- hexagonal Ca3Ti2CdO8 (P63mc, No. 186): ML-r2SCAN, quasi-harmonic to first order mean linear thermal expansion coefficient at 300 K from r2SCAN 7.2 ppm/°C
- BeAl2SnN4 (C2/c): ML-DFT (r2SCAN) mean linear CTE at 300 K 4.2 ppm/°C
- tetragonal La2Ca2O5 (P42/m, No. 84): ML-DFT (r2SCAN) mean linear CTE at 300 K 11.5 ppm/°C
- trigonal VMnCAs (P-3m1, No. 164): ML-r2SCAN, quasi-harmonic to first order mean linear thermal expansion coefficient at 300 K from r2SCAN 9.9 ppm/°C
- tetragonal LaZn3Ir21Au8 (P4mm, No. 99): ML-r2SCAN, quasi-harmonic to first order mean linear thermal expansion coefficient at 300 K from r2SCAN 9.0 ppm/°C
- CoCuGe3 (I4mm): ML-DFT (r2SCAN) mean linear CTE at 300 K 14.3 ppm/°C
- monoclinic Li4HoGaI2O4 (C2, No. 5): ML-r2SCAN, quasi-harmonic to first order mean linear thermal expansion coefficient at 300 K from r2SCAN 16.9 ppm/°C
- monoclinic Sr3Y2Tl2PtO10 (C2/m, No. 12): ML-DFT (r2SCAN) mean linear CTE at 300 K 10.3 ppm/°C
- tetragonal SrZr2V2 (I4/mmm, No. 139): ML-DFT (r2SCAN) mean linear CTE at 300 K 10.1 ppm/°C
- YHfN2 (P4/mmm): ML-r2SCAN, quasi-harmonic to first order mean linear thermal expansion coefficient at 300 K from r2SCAN 7.0 ppm/°C
- cubic Mg3BeS4 (P-43m, No. 215): ML-DFT (r2SCAN) mean linear CTE at 300 K 6.1 ppm/°C
- triclinic Np3MoP2Se6O26 (P-1, No. 2): ML-r2SCAN, quasi-harmonic to first order mean linear thermal expansion coefficient at 300 K from r2SCAN 9.0 ppm/°C
- hexagonal Ni2Ag6GeSe3S12 (P-6m2, No. 187): ML-r2SCAN+rVV10 mean linear CTE at 300 K 12.5 ppm/°C
- tetragonal Ba3In2O6 (I4/mmm, No. 139): ML-r2SCAN+rVV10, quasi-harmonic to first order mean linear thermal expansion coefficient at 300 K from r2SCAN 12.2 ppm/°C
- monoclinic Sc3Al4Si3AgIr12 (Cm, No. 8): ML-r2SCAN, quasi-harmonic to first order mean linear thermal expansion coefficient at 300 K from r2SCAN 7.4 ppm/°C
- orthorhombic TiNiGe2 (Cmcm, No. 63): ML-r2SCAN, quasi-harmonic to first order mean linear thermal expansion coefficient at 300 K from r2SCAN 12.5 ppm/°C
- cubic Sc7HfIr16Al8 (Fm-3m, No. 225): ML-r2SCAN, quasi-harmonic to first order mean linear thermal expansion coefficient at 300 K from r2SCAN 7.5 ppm/°C
- orthorhombic hafnium tetraboride (Pnnm, No. 58): ML-DFT (r2SCAN) mean linear CTE at 300 K 5.7 ppm/°C
- hexagonal niobium diarsenide (P6222, No. 180): ML-DFT (r2SCAN) mean linear CTE at 300 K 8.5 ppm/°C
- triclinic SrZn6Si3O14 (P-1, No. 2): ML-r2SCAN, quasi-harmonic to first order mean linear thermal expansion coefficient at 300 K from r2SCAN 2.9 ppm/°C
- rhombohedral CaPb3Te4 (R-3m, No. 166): ML-DFT (r2SCAN) mean linear CTE at 300 K 19.0 ppm/°C
- RbPr2TaO6 (P21/c): ML-r2SCAN, quasi-harmonic to first order mean linear thermal expansion coefficient at 300 K from r2SCAN 9.4 ppm/°C
- HoMgNi (P-62m): ML-DFT (r2SCAN) mean linear CTE at 300 K 14.0 ppm/°C
- monoclinic Ba3Ir2Ga (P21/c, No. 14): ML-r2SCAN, quasi-harmonic to first order mean linear thermal expansion coefficient at 300 K from r2SCAN 13.4 ppm/°C
- Mn3MoO6 (R3): ML-r2SCAN, quasi-harmonic to first order mean linear thermal expansion coefficient at 300 K from r2SCAN 9.5 ppm/°C
- monoclinic LiLa2LuHf2O8F2 (P21, No. 4): ML-r2SCAN, quasi-harmonic to first order mean linear thermal expansion coefficient at 300 K from r2SCAN 10.0 ppm/°C
- WAu2 (C222): ML-r2SCAN, quasi-harmonic to first order mean linear thermal expansion coefficient at 300 K from r2SCAN 10.9 ppm/°C
- La7RhPt4 (Cm): ML-r2SCAN, quasi-harmonic to first order mean linear thermal expansion coefficient at 300 K from r2SCAN 10.1 ppm/°C
- rhombohedral LaAl3Fe7Si7 (R3m, No. 160): ML-DFT (r2SCAN) mean linear CTE at 300 K 8.7 ppm/°C
- Mn3Fe (Cmmm): ML-r2SCAN+rVV10 mean linear CTE at 300 K 13.7 ppm/°C
- cubic ordered In0.25Ga0.75P (P-43m, No. 215): ML-DFT (r2SCAN) mean linear CTE at 300 K 5.4 ppm/°C
- cubic In4SiSO3 (Pa-3, No. 205): ML-DFT (r2SCAN) mean linear CTE at 300 K 7.3 ppm/°C